Machine-learning estimates for materials that may not exist (not calculations).

Compound & Symmetry & Case & Method & Remark & Result \\
\hline
Sc4InN3 (scandium indium nitride) & P63/mmc & (0001) surface & ML-r²SCAN+rVV10 & - & surface energy per unit area 1.89 J m-2 \\
glassy Zr0.57B0.3Mo0.13 & - & - & ML-DFT (r2SCAN) & a learned potential made the glass & energy of formation ΔE_f -0.18 eV atom⁻¹ \\
Sr5Y5In2Si4Ge4 & P4/mmm & - & ML-DFT (r2SCAN) & - & plasma energy ħω_p 2.13 eV \\
AlN(10-10)/ScCu2Ga interface & - & - & ML-r²SCAN with HSE06 band edges & this method failed a lab check & Schottky barrier height for electrons 2.44 eV \\
intermetallic Ba3RhZn & Pm & - & ML-DFT (r2SCAN) & - & plasma energy ħω_p 1.93 eV \\
CaNdAlO4 & Pnma & - & ML-r²SCAN+U and HSE06 & - & static ε_r 11.3 \\
GaAs(100)/Ni2In interface & - & - & ML-DFT (r2SCAN) & - & energy per unit interface area 0.40 J m-2 \\
rhombohedral MgCN2(01-12) on top of tetragonal AlInAs2(100) [zincblende (110)] & - & - & ML-r²SCAN+rVV10 with HSE06 band edges & - & valence band offset E_v(film) − E_v(substrate) -2.21 eV \\
diamond(100)/Sc5Si3 interface & - & - & ML-DFT (r2SCAN) & - & energy per unit interface area 3.29 J m-2 \\
Lu2HgO4 (lutetium mercury oxide) & Fd-3m & - & ML-DFT (r2SCAN) & - & modulus of rigidity 40.2 GPa \\
BeAuCl4 (beryllium gold chloride) & Imm2 & - & ML-r²SCAN+rVV10 & - & direction-averaged phonon thermal conductivity of the isotopically pure crystal at room temperature from the Boltzmann transport equation with r2SCAN 1.32 W m-1 K-1 \\
Au4GeSi & P21/m & (32-1) surface & an ML model of the study of adsorption in HSE06+D4 (starting from r²SCAN+rVV10's structures) & - & energy change on oxygen adsorption using the HSE06 hybrid functional with Grimme's D4 dispersion -0.17 eV \\
Cs2BaNp2O7 (cesium barium neptunium oxide) & C2 & - & ML-r²SCAN and HSE06 & - & optical dielectric constant 3.76 \\
silicon hafnium oxynitride glass (Hf/(Si+Hf) = 0.09, N/(N+O) = 0.17) & - & - & ML-DFT (r2SCAN) & a learned potential made the glass & static dielectric constant ε_0 5.27 \\
Lu2Te5O13 & P-1 & (001) surface, from the bulk band edges & ML-hybrid DFT (HSE06) & - & ionisation energy 5.88 eV \\
c-BN(110)/CaPb3 interface & - & - & ML-DFT (r2SCAN) & - & energy per unit interface area 2.99 J m-2 \\